ML estimates for materials that may not exist (not first-principles results):

ML-r²SCAN gives the (0001) facet of LiFe₂Rh₃O₈ (lithium iron rhodium oxide) (R3m, rhombohedral) (from the bulk band edges) an ionization potential of 4.03 eV. ML-r2SCAN+U gives the (312̄) facet of Ga1 N3 O8 (Cm, monoclinic) (from the bulk band edges) an ionization potential of 7.80 eV. ML-r²SCAN predicts that the (0001) surface of SMg2RuH7 (P63/mmc) (from the bulk band edges) has an ionization potential of 5.90 eV. ML-r²SCAN predicts that the (110) facet of Rb₃NaPb₄ intermetallic (Cmcm, orthorhombic) (from the bulk band edges) has an ionization potential of 2.35 eV. ML-r²SCAN predicts that the (010) surface of CdZn2Se3 (Fdd2) (from the bulk band edges) has an ionization potential of 5.92 eV. ML-HSE predicts that the (011̄) facet of Al₁₆O₂₃ (aluminum oxide) (P1, triclinic) (from the bulk band edges) has an ionization potential of 6.06 eV. ML-r2SCAN+rVV10 gives the (001) facet of Ac1 Br1 H2 O2 (P1̄, triclinic) (from the bulk band edges) an ionization potential of 6.82 eV. ML-HSE predicts that the (010) facet of AgBaO₃ (silver barium oxide) (P2₁/c, monoclinic) (from the bulk band edges) has an ionization potential of 5.78 eV. ML-r²SCAN predicts that the (010) facet of YLu₃O₆ (yttrium lutetium oxide) (Ibam, orthorhombic) (from the bulk band edges) has an ionization potential of 5.83 eV. ML-r2SCAN+rVV10 gives the (001) facet of SrLa₂NiTe₅ (strontium lanthanum nickel telluride) (Pnma, orthorhombic) (from the bulk band edges) an ionization potential of 4.59 eV. ML-r²SCAN gives the (010) surface of Li6InN3 (Cc) (from the bulk band edges) an ionization potential of 3.70 eV. ML-HSE gives the (112̄0) facet of C7 Mg1 O8 (R3, rhombohedral) (from the bulk band edges) an ionization potential of 7.75 eV. ML-HSE gives the (100) facet of BeCdSn₂P₄ (beryllium cadmium tin phosphide) (I4̄, tetragonal) (from the bulk band edges) an ionization potential of 5.48 eV. ML-HSE predicts that the (110) facet of Sr₂CeGaO₆ (strontium cerium gallium oxide) (I4/m, tetragonal) (from the bulk band edges) has an ionization potential of 5.53 eV. ML-HSE predicts that the (210) facet of Ba₇SrGa₃₂O₅₆ (barium strontium gallium oxide) (C2, monoclinic) (from the bulk band edges) has an ionization potential of 7.48 eV. ML-r2SCAN+U predicts that the (011) facet of marinite Li₂Mn(SO₄)₂ (from the bulk band edges) has an ionization potential of 7.25 eV. ML-r²SCAN gives the (001) facet of Nb1 O9 Te3 (Cc, monoclinic) (from the bulk band edges) an ionization potential of 5.35 eV. ML-HSE gives the (100) facet of Sr₂TmTaO₆ (strontium thulium tantalum oxide) (P2₁/c, monoclinic) (from the bulk band edges) (remark: 4f levels left out) an ionization potential of 7.15 eV. ML-r²SCAN predicts that the (0001) facet of BaF₂ (barium fluoride) (P6̄2m, hexagonal) (from the bulk band edges) has an ionization potential of 7.70 eV. ML-HSE gives the (110) facet of BaZn₂Ti₂O₇ (barium zinc titanium oxide) (Imm2, orthorhombic) (from the bulk band edges) an ionization potential of 6.61 eV. ML-HSE gives the (101̄1) facet of LuSc₇In₂₄S₄₈ (lutetium scandium indium sulfide) (R3, rhombohedral) (from the bulk band edges) an ionization potential of 6.96 eV. ML-HSE predicts that the (010) facet of As1 Ba1 Mg1 Ra1 Sb1 (Cmc2₁, orthorhombic) (from the bulk band edges) has an ionization potential of 2.80 eV. ML-HSE predicts that the (010) surface of CrRu(PO4)2 (P21/m) (from the bulk band edges) has an ionization potential of 7.55 eV. ML-HSE predicts that the (112̄0) facet of Cd1 K1 Pr1 S4 Zn1 (P3m1, trigonal) (from the bulk band edges) (remark: 4f levels left out) has an ionization potential of 5.57 eV. ML-HSE predicts that the (111) surface of Ba2SeO2(PO4)2 (P-1) (from the bulk band edges) has an ionization potential of 8.12 eV. ML-r²SCAN predicts that the (100) surface of Zn(OH)Ag (Pnma) (from the bulk band edges) has an ionization potential of 5.36 eV. ML-HSE gives the (110) facet of Ag1 As1 Ca1 S3 (P2₁3, cubic) (from the bulk band edges) an ionization potential of 6.56 eV. ML-HSE gives the (331) surface of Y5Lu11Ta2O29 (F-43m) (from the bulk band edges) an ionization potential of 6.23 eV. ML-HSE predicts that the (106) surface of K3RbSc4Te8 (P-4m2) (from the bulk band edges) has an ionization potential of 4.46 eV. ML-HSE predicts that the (102) surface of KRb3Sr8Br20 (I4/mcm) (from the bulk band edges) has an ionization potential of 7.12 eV. ML-HSE gives the (102) facet of Ba₃Bi₂ intermetallic (P4₃2₁2, tetragonal) (from the bulk band edges) an ionization potential of 3.02 eV. ML-HSE predicts that the (110) facet of Mg2 O21 Sn2 Ti2 Tl8 V4 (P23, cubic) (from the bulk band edges) has an ionization potential of 5.16 eV.